Machine-learning estimates, not calculations

sapphire (Al<sub>2</sub>O<sub>3</sub>), V<sub>Al</sub>–Li<sub>i</sub> pair | ML-predicted HSE06 hybrid DFT (remark: shallow levels aren't counted) | (0/-1) level's depth below the conduction band minimum: 6.82 eV